## CsGdPH [#186]
ML-r2SCAN shifted to the HSE06 gap results
n(E ⊥ c) at 589 nm: 2.99